Throughout this document, values are a machine-learned model's estimates of what the named functional would produce, not calculations or measurements. Some random noise has been added.

What does ML-r2SCAN give for the work of separation (relaxed, with the impurity staying on whichever surface gives the lower energy) of the interface between Au (001) and MgO (001) containing fluorine at an areal density of 3.8 nm^-2 (remark: not checked against measurements)? about 0.5 J/m^2.
With ML-r2SCAN, the dopant segregation energy (positive if the dopant prefers the semiconductor interior to every interface site) for one carbon atom in an interstitial position at the interface that Si (001) forms with Mg<sub>0.8</sub>Al<sub>0.2</sub>O<sub>1.1</sub> (remark: an idealized interface; a learned potential made the glass) is about 0.0 eV.
In the ML-r2SCAN description of MgF<sub>2</sub> (101) coated with Be (0001), with 8.9e14 atoms/cm² of carbon at the boundary (remark: not checked against measurements), the work of separation is about 0.9 J/m^2.
This section concerns an interface holding boron at an areal density of 7.3 nm^-2 between Pt (001) and O-terminated PdCoO<sub>2</sub> (0001) (remark: this method has passed no lab check, and failed one on pairs that react), whose work of separation (relaxed, with the impurity staying on whichever surface gives the lower energy) in ML-r²SCAN+rVV10 is 3.2 J/m^2.
The binding energy (positive if they attract) (between neutral defects) that ML-HSE06 assigns to Be incorporated on the B sublattice adjacent to Mg incorporated on the B sublattice (BeB–MgB) in zinc-blende BN is about 1.2 eV.
[ML-HSE06] The association energy (neutral pair from neutral constituents, energy cost of separating the pair) for Te on O's site next to interstitial Cr in alpha-quartz GeO2 (P3121) is -0.5 eV.
The table lists the ML-HSE06 E<sub>b</sub> (neutral defects, positive means attraction) for a Fe<sub>i</sub>-Pd<sub>i</sub> pair in ferroelectric orthorhombic hafnium oxide as about 1.8 eV.
Modelling a F-on-Si substitution complexed with a Hf-on-Si substitution in zinc-blende SiGe (F-43m, ordered arrangement of the alloy atoms) with ML-HSE06, one finds that the binding energy (positive if they attract) (between neutral defects) is 1.6 eV.
When the V_O–Mn_In complex in monoclinic InGaZnO4 (P2/m, ordered alloy structure) is treated with ML-HSE06, the binding energy (positive if they attract) (between neutral defects) is -0.26 eV.
Within the ML-HSE06 approximation, the binding energy (neutral pair from neutral constituents, positive means attraction) for the Cl-Na pair (Cl_{Si}–Na_{i}) in silicon-I takes the value 1.8 eV.
Going by ML-HSE06, the pairing energy (energy released on pairing) for neutral pair from neutral constituents for Hf-site Ba neighboring O-site S (Ba(Hf)–S(O)) in m-HfO2 should be 1.2 eV.
In the ML-HSE06 description of the silver interstitial attached to a vacancy whose nearest neighbours include two C in Ge, the interstitial binding energy (relative to the existing neutral cluster and a distant neutral interstitial, positive if bound) is about 4.1 eV.
ML-HSE06 | the S(P)-Bi(P) complex in 3C-gallium phosphide | binding energy (positive if they attract) (between neutral defects) | 0.41 eV
With ML-r2SCAN, the dopant segregation energy for the LaGe/Si (001) heterointerface hosting an extra hydrogen atom between lattice sites (remark: an idealized interface) is -2.1 eV.
In this work, the capture energy (drop in energy on adding one neutral interstitial to the neutral cluster) for the vacancy-dopant cluster Se2V in silicon (Si) with one lithium atom in an interstitial position attached at the ML-HSE06 level is 1.90 eV.
With the ML-r2SCAN functional, the interface segregation energy for a single zirconium interstitial where V<sub>3</sub>Ge meets Si (110) (remark: an idealized interface) works out to about -2.8 eV.
ML-HSE06 puts the binding energy (positive if they attract) (between neutral defects) for Li replacing W next to Sb replacing W in 2H-tungsten disulfide at 1.1 eV.
For the Ni<sub>2</sub>Ge/Si (110) interface with the Ta_i defect (remark: an idealized interface), the bulk-to-interface transfer energy (dopant energy at the best interface site minus that in the semiconductor) expected from ML-r2SCAN is about -2.8 eV.
